Machine-learning estimates.

With ML-r2SCAN, we obtain for Ba2SmInSe5 in #36 an electronic contribution to the dielectric constant of 6.17.

With ML-HSE06, we obtain for Al26.1Mg17.4O56.5 glass (remark: a learned potential made the glass) a predicted E_g (with band tails) of 4.81 eV.

With ML-r2SCAN, we obtain for YSn4As5 in I4/m a shear modulus G of 37.7 GPa.

Calculations on the interchange of one Zn atom and one Ni atom in NiZn3 in #62 (charge: 0) with ML-r2SCAN yield a formation energy of a close antisite pair of 0.72 eV.